Machine-learning estimates, not calculations

| formula | functional | remark | work of separation [J/m2] |
|---|---|---|---|
| hexagonal Ta3AlC2(0001)/rhombohedral MgPSe3(0001) | surrogate r2SCAN+rVV10 | this method failed a lab check: work of separation | 2.41 |
| Al(001) in contact with anti-CdI2-type Nb2C(01−11) | surrogate r2SCAN+rVV10 | this method has passed no lab check, and failed one on pairs that react | 3.16 |
| hexagonal Pt2Si3(10-10)/scheelite-type SrZnF4(001) | surrogate r2SCAN+rVV10 | this method failed a lab check: work of separation | 0.62 |
| rhombohedral MoB2(10-14)/cubic YPt3(111) | surrogate r2SCAN+rVV10 | - | 3.52 |
| hexagonal ZnO(0001)A/trigonal MgBr2(0001) | surrogate r2SCAN+rVV10 | - | 0.61 |
| orthorhombic SrCaSi(001)/hexagonal BaAgSb(0001) | surrogate r2SCAN+rVV10 | - | 1.16 |
| monoclinic CuAl(11-2)/cubic CoSi(110) | surrogate r2SCAN+rVV10 | - | 3.21 |
| orthorhombic perovskite SrRuO3(010)/tetragonal BaWO4(001) | surrogate r2SCAN+rVV10 | this method failed a lab check: work of separation | 1.54 |
| P63mc AlN(10-10) on P-3m1 CaCd2P2(10-11) | surrogate r2SCAN+rVV10 | - | 1.12 |
| monoclinic TaAs2(10-1)/tetragonal CuInSe2(101) | surrogate r2SCAN+rVV10 | this method failed a lab check: work of separation | 0.49 |
| trigonal Ni2In3(0001)/cubic GaP(100) | surrogate r2SCAN+rVV10 | this method failed a lab check: work of separation | 1.6 |
| face-centered cubic Ag(111)/cubic InSb(110) | surrogate r2SCAN+rVV10 | this method failed a lab check: work of separation | 1.1 |
| Pnma CoB(001) on Pm-3m TbMg(100) | surrogate r2SCAN+rVV10 | - | 3.83 |
| hexagonal MoP(10-10)/cubic SrTe(100) | surrogate r2SCAN+rVV10 | this method failed a lab check: work of separation | 0.73 |
| NaCl-type TbAs(100)/orthorhombic BaZnF4(010) | surrogate r2SCAN+rVV10 | this method failed a lab check: work of separation | 0.74 |
| trigonal TiSe2(0001)/trigonal Sb2Te(0001) | surrogate r2SCAN+rVV10 | - | 0.33 |
| TiAl3-type NbGa3(001)/cubic GaAs(100) | surrogate r2SCAN+rVV10 | this method failed a lab check: work of separation | 1.74 |
| tetragonal Nb5Si3(101)/D8m W5Si3(101) | surrogate r2SCAN+rVV10 | - | 4.84 |
| R-3m NaRhO2(10-14) on Pm-3m RbHgF3(110) | surrogate r2SCAN+rVV10 | - | 1.01 |
| tetragonal TlInTe2(100)/hexagonal CdSe(10-10) | surrogate r2SCAN+rVV10 | - | 0.28 |
| cubic ScPt3(110)/tetragonal Cu2HgGeS4(001) | surrogate r2SCAN+rVV10 | this method failed a lab check: work of separation | 1.98 |
| vacancy-ordered double perovskite Cs2ZrCl6(110)/cubic TiNiSn(110) | surrogate r2SCAN+rVV10 | - | 0.44 |
| cubic TmAu(110)/rutile-type IrO2(110) | surrogate r2SCAN+rVV10 | - | 4 |
| trigonal HfS2(0001)/rhombohedral GeSb2Te4(0001) | surrogate r2SCAN+rVV10 | - | 0.24 |
| tetragonal AlGaAs2(112) [zincblende (110)]/orthorhombic SrHfO3(001) | surrogate r2SCAN+rVV10 | - | 1.62 |
| Pm-3m Cu3Au(100) on R-3m Bi2GeTe4(0001) | surrogate r2SCAN+rVV10 | this method failed a lab check: work of separation | 1.22 |
| CrB-type TaB(010)/trigonal AgScSe2(10-10) | surrogate r2SCAN+rVV10 | this method failed a lab check: work of separation | 2.7 |
| C2/m Hf2Te(100) on Fm-3m AcH2(111) | surrogate r2SCAN+rVV10 | - | 1.32 |
| cubic HfRu(111)/H-phase Ti2AlN(0001) | surrogate r2SCAN+rVV10 | - | 4.9 |
| Pnma SrRuO3(010) on Fm-3m BaTe(100) | surrogate r2SCAN+rVV10 | this method failed a lab check: work of separation | 0.99 |
| tetragonal Ta2B(001)/cubic Co2MnSi(110) | surrogate r2SCAN+rVV10 | - | 4.71 |
| Pmmn Cu3Ge(001) on P4/nmm Ta2Se(001) | surrogate r2SCAN+rVV10 | - | 0.79 |